Machine-learning estimates, not calculations

crystal & symmetry & system & method & result \\
\hline
monoclinic hafnium(IV) oxide & - & K-H pair (K$_{i}$–H$_{i}$) & ML-HSE & binding energy (positive if they attract) (between neutral defects) 3.44 eV \\
wurtzite gallium mononitride & P6$_3$mc, #186 & Be-Si pair (Be$_{i}$–Si$_{Ga}$) & estimated HSE & binding energy (positive if they attract) (Si_Ga(+1) + Be_i(+2) → Si_Ga–Be_i(+3)) -0.97 eV \\
θ-aluminum(III) oxide & - & P-C pair (P$_{O}$–C$_{Al}$) & estimated HSE & binding energy (positive if they attract) (C_Al(+1) + P_O(-1) → C_Al–P_O(0)) 3.32 eV \\
β-gallium sesquioxide & - & F-F pair (F$_{i}$–F$_{O}$) & ML-estimated HSE & binding energy (positive if they attract) (between neutral defects) 3.97 eV \\